Estimated by a model fitted to DFT

Q: What does ML-HSE06 give for a Nb_Hf-W_Hf pair in monoclinic HfO2?
A: The binding energy (positive if they attract) (Nb_Hf(+1) + W_Hf(0) → Nb_Hf–W_Hf(+1)) is 0.05 eV.

Q: What does estimated HSE06 give for a Si_C-v_Si pair in 4H-SiC?
A: The binding energy (positive if they attract) (Si_C(0) + v_Si(0) → Si_C–v_Si(0)) is 2.62 eV.